compound, space group, system, functional, remark, result
Ba₃Cr₄O₃₂P₈Sb, P1, at a temperature of 300 K, ML-r2SCAN+U, -, κ_L (isotopically pure) 2.2 W m-1 K-1
Al₂SiO₅ (001) with a Rh (001) overlayer, -, -, ML-r2SCAN+rVV10 with HSE06 band edges, -, Φ_Bn 3.9 eV
C₂H₈N₆NiS₂, P2₁/c, -, ML-r2SCAN+rVV10, -, electron effective mass 8 m_e
F₆NaRb₂Sc, P31m, fluorine self-interstitial, ML-HSE, further charges may be stable, (0/-) level relative to the valence band maximum 2.6 eV